A fitted model's guesses for real and hypothetical materials (not calculations).

ML-RPBE run on tetragonal HgZnGe2P4 (102) surface (space group No. 82) finished: E_ads of CO (RPBE) = -0.29 eV
an ML model of the study of adsorption in HSE06+D4 (starting from r²SCAN's structures) run on tetragonal Zn2OTe (001) surface (space group No. 115) finished: H* adsorption energy ΔE_ads (hybrid DFT, HSE06+D4) = 0.36 eV